Approximate values from a learned model for possibly hypothetical materials (not first-principles results).

Crystal & Symmetry & Case & Theory & Electron band mass [mₑ] \\
\hline
Fe$_7$O$_8$(OH)$_4$ & Cm & - & ML-r²SCAN+U & 7.2 \\
Li$_2$CuNiO$_4$ & C2/c & - & ML-r²SCAN+U & 1.93 \\
CsSbTe$_5$Pb$_3$ & Fmm2 & - & ML-r²SCAN+rVV10 & 0.253 \\
Rb$_3$Mn$_2$Cl$_2$F$_5$ & I4/mmm & - & ML-r²SCAN+U+rVV10 & 0.48 \\
Tm$_5$Tc$_2$O$_{12}$ & C2/m & - & ML-r2SCAN & 8.5 \\
K$_4$Hf$_2$(O$_2$)F$_{10}$ & Pnnm & - & ML-r²SCAN+rVV10, without spin-orbit coupling, over all directions & 17.7 \\
Nb2O5 & P21212 & - & ML-r2SCAN & 1.55 \\
CsRb$_4$I$_2$Cl$_3$ & Cm & - & ML-r²SCAN+rVV10 & 0.41 \\
TiB$_3$O$_6$ & C2/c & - & ML-r2SCAN & 8.3 \\
GeAlBa$_4$·2H$_2$O & C2/c & - & ML-r2SCAN & 1.26 \\
C13H13NOS & Pc & - & ML-r²SCAN+rVV10 & 5.2 \\
MgH$_2$P$_2$O$_7$ & C2/c & - & ML-r2SCAN & 0.49 \\
BaLaMnTaO$_6$ & Pc & - & ML-r²SCAN+U & 3.9 \\
Y$_2$U$_2$O$_7$ & Fd$\bar{3}$m & - & ML-r²SCAN+U & 1.41 \\
KLi$_3$Sc$_4$Cl$_{16}$ & I$\bar{4}$ & - & ML-r²SCAN+rVV10 & 10.8 \\
C24H32P10AcO10 & P-1 & - & ML-r²SCAN+rVV10 & 7.4 \\
Ga2InAs3 & Imm2 & carriers: electrons & ML-HSE06 with spin-orbit coupling where it matters, over all directions & 0.056 \\
SrZrO$_4$ & Pmmm & - & ML-r2SCAN & 0.89 \\
Cs$_6$ReO$_6$ & P$\bar{1}$ & - & ML-r2SCAN & 2.19 \\
NaPS$_2$ & Cc & - & ML-r²SCAN+rVV10 & 0.89 \\
Ba$_2$CaI$_6$ & P$\bar{6}$2m & - & ML-r²SCAN+rVV10 & 0.68 \\
C$_8$H$_{10}$N$_4$OS$_2$ & P2$_1$ & - & ML-r²SCAN+rVV10 & 5.9 \\
ZnIn$_2$S$_3$Se & P1 & - & ML-r²SCAN+rVV10 & 0.208 \\
Ba3Sc2VO8 & P31 & - & ML-r²SCAN+rVV10 & 5.9 \\
Ag₂ThI₆ & Fm3̄m & - & ML-r²SCAN+rVV10 & 2.29 \\
C12H8Br2CoN4 & Pnnm & - & ML-r²SCAN+rVV10 & 8.3 \\
RbBaRhH$_6$ & F$\bar{4}$3m & - & ML-r2SCAN & 0.79 \\
Na2Sc2ZrS6 & C2/m & - & ML-r²SCAN+rVV10 & 0.82 \\
CaAuScTe$_3$ & Pmm2 & - & ML-r²SCAN+rVV10 & 0.62 \\
RaCaMn$_2$O$_6$ & Cmmm & - & ML-r²SCAN+U & 0.51 \\
H$_{19}$C$_{16}$N$_2$O$_4$ & C2/m & - & ML-r²SCAN+rVV10 & 7.3 \\
Si$_5$P$_6$H$_{14}$ & I2$_1$3 & - & ML-r2SCAN & 1.95 \\